crystal, functional, remark, ΔE_form [eV/atom]
"Ga–Ge–Se–S glass (11 at.% Ga, 11 at.% Ge, 26 at.% Se and 52 at.% S)", ML-r²SCAN+D3, a learned potential made the glass, -0.2
"Ge–Te–Se–S glass (37 at.% Ge, 22 at.% Te, 17 at.% Se and 24 at.% S)", ML-r²SCAN+D3, a learned potential made the glass, -0.1
SiLaAlOx glass (Si:La:Al = 63:32:5), ML-r2SCAN, a learned potential made the glass, -3.2
LaAlSiOx glass (La:Al:Si = 41:31:28), ML-r2SCAN, a learned potential made the glass, -3.4